Estimated by a model fitted to DFT

F$\bar{4}$3m indium phosphide (110) with a F$\bar{4}$3m aluminum arsenide (100) overlayer | estimated r²SCAN+rVV10 | work per unit area to separate the interface into two free surfaces 1.16 J m-2
Al3Sc(111) on CaMoO4(001) (scheelite structure) | estimated r²SCAN+rVV10 (remark: this method failed a lab check: a work of adhesion's change between two substrates) | reversible work per unit area to separate the interface into two free surfaces 0.95 J m-2
CuPd(110)/zirconium carbide (001) (rock salt structure) | estimated r²SCAN+rVV10 (remark: this method has passed no lab check, and failed one on pairs that react) | reversible work per unit area to separate the interface into two free surfaces 2.81 J m-2
P6$_3$/mmc ZrNi$_3$(0001) with a P4$_2$/mnm iridium oxide (101) overlayer | estimated r²SCAN+rVV10 | work per unit area to separate the interface into two free surfaces 3.9 J m-2
R$\bar{3}$c tellurium trioxide (0001) with a P4$_1$2$_1$2 silica(101) overlayer | estimated r²SCAN+rVV10 | work per unit area to separate the interface into two free surfaces 2.8 J m-2
P63/mmc Be(0001) on P6/mmm TaB2(10-12) | estimated r²SCAN+rVV10 | work per unit area to separate the interface into two free surfaces 3.14 J m-2
Pm-3m MgPd(111) on P4/mmm TiAl(101) | estimated r²SCAN+rVV10 | work per unit area to separate the interface into two free surfaces 3.17 J m-2
R$\bar{3}$c tellurium trioxide (0001) with a Pm$\bar{3}$m FeNi$_3$(110) overlayer | estimated r²SCAN+rVV10 (remark: this method failed a lab check: work of separation) | work per unit area to separate the interface into two free surfaces 4.35 J m-2
Pm$\bar{3}$m scandium trialuminide (110) with a P6$_3$/mmc Ti$_2$AlN(0001) overlayer | estimated r²SCAN+rVV10 | work per unit area to separate the interface into two free surfaces 3.63 J m-2
P63/mmc Ta4AlC3(0001) on Pm-3n Mo3Ge(100) | estimated r²SCAN+rVV10 | work per unit area to separate the interface into two free surfaces 4.43 J m-2
Ibam Ba$_2$ZnAs$_2$(010) with a P6$_3$/mmc hafnium(10$\bar{1}$0) overlayer | estimated r²SCAN+rVV10 (remark: this method failed a lab check: work of separation) | work per unit area to separate the interface into two free surfaces 1.33 J m-2
Pm$\bar{3}$m MgPd(111) with a Cmcm hafnium pentatelluride (010) overlayer | estimated r²SCAN+rVV10 | work per unit area to separate the interface into two free surfaces 1.14 J m-2